Neural-network predictions for known or invented materials (not calculations).

We ran ML-r2SCAN+U on MgCr₂(V₂O₇)₂ (P1, no. 1) and found that its electron effective mass is 6.0 m_e.
When SrLaAlS₄ (I4/mmm, no. 139) is calculated with ML-r2SCAN, without spin-orbit coupling, over all directions, the electron effective mass is 0.44 m_e.
When ZrO(NO3)2 (C2/c) is calculated with ML-r2SCAN+rVV10, the electron effective mass is 3.8 m_e.
When P(O2)F4 (P-1) is calculated with ML-r2SCAN+rVV10, the electron effective mass is 22.4 m_e.
We ran ML-DFT (r2SCAN) on Sr2ZnGeO5 (I-42m) and found that its electron effective mass is 0.38 m_e.
When Cs₂NaVS₄ (P2₁/m, no. 11) is calculated with ML-r2SCAN+rVV10, the electron effective mass is 2.69 m_e.
When Ba₂Zr₃Bi₁₀O₂₄ (P1, no. 1) is calculated with ML-r2SCAN+rVV10, the electron effective mass is 1.55 m_e.
When CsKB₂Br₈ (P3̄, no. 147) is calculated with ML-r2SCAN+rVV10, the electron effective mass is 0.83 m_e.
When CaZrGeO5 (C2/c) is calculated with ML-DFT (r2SCAN), the electron effective mass is 0.56 m_e.
When Ti₄Zn₃Ni₃O₂₄ (P1̄, no. 2) is calculated with ML-r2SCAN+U, the electron effective mass is 8.1 m_e.
We ran ML-r2SCAN+rVV10 on C₁₄H₁₀ClP (P2₁, no. 4) and found that its electron effective mass is 5.1 m_e.
When CdAtF (P4/nmm) is calculated with ML-r2SCAN+rVV10, the electron effective mass is 0.201 m_e.
We ran ML-r2SCAN+rVV10 on BiNb₂O₆F (Imma, no. 74) and found that its electron effective mass is 0.80 m_e.
When Mg₃Fe₂Ge₃O₁₂ (Ia3̄d, no. 230) is calculated with ML-r2SCAN+U, the electron effective mass is 11.9 m_e.
When PbSc₂Te₃Se (R3m, no. 160) is calculated with ML-DFT (r2SCAN), the electron effective mass is 0.80 m_e.
We ran ML-r2SCAN+rVV10 on Ta₆Ti₂SnO₂₁ (P2₁/c, no. 14) and found that its electron effective mass is 1.50 m_e.
We ran ML-r2SCAN+rVV10 on C4H4BKN2O3 (P21/c) and found that its electron effective mass is 7.2 m_e.
When RbLi2NbCl8 (P-1) is calculated with ML-r2SCAN+rVV10, the electron effective mass is 4.2 m_e.
When ScGaF₄ (C2/m, no. 12) is calculated with ML-r2SCAN+rVV10, the electron effective mass is 1.57 m_e.
When Cs₂AlSiSnPoO₈ (Amm2, no. 38) is calculated with ML-DFT (r2SCAN), the electron effective mass is 1.53 m_e.
When CsVB₂O₆ (Cmc2₁, no. 36) is calculated with ML-r2SCAN, without spin-orbit coupling, over all directions, the electron effective mass is 3.4 m_e.
We ran ML-r2SCAN+U on Ca₂NiIrO₆ (P2₁/c, no. 14) and found that its electron effective mass is 4.3 m_e.
When Ga₄Fe₂O₉ (I2₁2₁2₁, no. 24) is calculated with ML-r2SCAN+U, the electron effective mass is 15.2 m_e.
We ran ML-DFT (r2SCAN) on K₂MgCuMoP₄O₁₆ (P312, no. 149) and found that its electron effective mass is 12.2 m_e.
When C₇H₁₂Cl₃NO₄S (P1̄, no. 2) is calculated with ML-r2SCAN+rVV10, the electron effective mass is 7.9 m_e.
When Cu2HfO5 (P21) is calculated with ML-r2SCAN+U, the electron effective mass is 2.09 m_e.
When CsK(NH₂)₂ (Pm, no. 6) is calculated with ML-r2SCAN+rVV10, the electron effective mass is 0.44 m_e.
We ran ML-DFT (r2SCAN) on Ag₂SiS₃ (Cc, no. 9) and found that its electron effective mass is 0.251 m_e.
When CoOs(NH₃)₆(SSnN)₆ (P1̄, no. 2) is calculated with ML-r2SCAN+rVV10, the electron effective mass is 4.1 m_e.
We ran ML-DFT (r2SCAN) on Sr4Tb2Cu2O9 (P3m1) and found that its electron effective mass is 3.6 m_e.
We ran ML-r2SCAN+rVV10 on Sr3Se2O (Immm) and found that its electron effective mass is 0.43 m_e.
We ran ML-r2SCAN+rVV10 on Ba6Hf5Se16 (I4/mmm) and found that its electron effective mass is 0.267 m_e.